formula; space group; method; result
Y2CuGe3; Pmm2; ML-r2SCAN; E_form -0.68 eV per atom
Ca10Mg5UMo4O30; P-1; ML-HSE06; estimated electronic band gap 3.32 eV